Estimates, from a fitted model

Near room temperature, the ML-estimated formation enthalpy of I4/mmm Pt2Mg is -0.90 eV/atom.
Near room temperature, the ML-estimated formation enthalpy of AuSi is -0.03 eV/atom.
Near room temperature, the ML-estimated formation enthalpy of Fd-3m Yb2Pd2O7 is -2.02 eV/atom.
Near room temperature, the ML-estimated formation enthalpy of NiSe6O13 is -0.86 eV/atom.
Near room temperature, the ML-estimated formation enthalpy of KEuPF8 is -3.25 eV/atom.
Near room temperature, the ML-estimated formation enthalpy of Al3Nb5 is -0.27 eV/atom.
Near room temperature, the ML-estimated formation enthalpy of LiMn2 is 0.08 eV/atom.
Near room temperature, the ML-estimated formation enthalpy of Sn2SeO6 is -1.53 eV/atom.